SrInAlF6 (P3m1); ML-r2SCAN; E_form: -3.49 eV/atom
α-Al, single hafnium impurity atom; ML-r2SCAN; solution energy relative to the elemental solute: -1.09 eV
amorphous Si45Ni40P15 oxide; ML-r²SCAN+rVV10 (remark: a learned potential made the glass); per-atom formation energy: -2.51 eV/atom
cubic Sr₃CdPo₄ (P4̄3m); ML-r²SCAN+rVV10; effective mass of holes: 1.15 m₀
monoclinic SrMg(AsO₄)F (C2/c), carbon-for-oxygen substitution, under the most favorable growth conditions for the defect; ML-r²SCAN with HSE06 band edges (remark: further charges may be stable); energy of defect formation with the Fermi level at the gap centre: 5.01 eV
monoclinic SiPN₃ (P2₁); ML-HSE06 with spin-orbit coupling where it matters, averaged at 300 K, over all directions; average hole effective mass (HSE06): 1.78 m₀
cubic Cs₂Ba₂(GeSe₃)₃ (I2₁3); ML-HSE06; clamped-ion dielectric permittivity ε(∞): 4.78
O-terminated diamond(001) contacted by Sc₃In; ML-r2SCAN; specific interface energy γ_i: -6.83 J/m²